Estimates, from a fitted model

ML-estimated a-axis length [Angstrom]
SrRu4Te12 (Im-3) 9.9
Na₆Fe₂N₄SO₁₆ (Fd3̄, no. 203) 10.0
SnPd2Ge2 (I4/mmm) 4.15
zirconium chromium nitride (Zr₀.₆₈Cr₀.₃₂N₀.₇₃) (Fm3̄m, no. 225) 5.12
Ho₃MoO₆Cl₃ (P6₃/m, no. 176) 8.7
Os-Ir compound Os₀.₄Ir₀.₆ (P6₃/mmc, no. 194) 2.76
Al₃B₆Ru₂₀ (Fm3̄m, no. 225) 8.8
Hf2Cu2Au (P42/mnm) 4.16
Y2Zr2O7 (P41212) 9.3
Cs-Au compound CsAu₅ (P6/mmm, no. 191) 5.78
rubidium zinc fluoride (Rb₄Zn₃F₁₂) (I4₁/amd, no. 141) 5.22
Pd4DyIn (F-43m) 7.4
titanium iron germanide (TiFeGe) (P6̄2m, no. 189) 6.4
TbNiAsO (P4/nmm, no. 129) 3.86
CaNi2Ge3 (P6/mmm) 5.64
Cs2GeW3O8 (P63mc) 8.5
Ge3P2S8 (P213) 8.7
Gd₁.₉₅Tl₀.₀₅CBr (P6₃/mmc, no. 194) 3.91
HfNbTaTiReC₅ (Fm3̄m, no. 225) 4.98
Au0.94Ga0.06 (Fm-3m) 6.9
B₆Co₂₁O₂ (Fm3̄m, no. 225) 10.7
NdO₆SbSr₂ (Fm3̄m, no. 225) 7.0
Nd-Co-Mg compound Nd₂.₈₂CoMg₂.₁₈ (F4̄3m, no. 216) 11.4
Hf-Ni-Pd-Sn compound HfNi₀.₉₀₉Pd₀.₁Sn (F4̄3m, no. 216) 6.22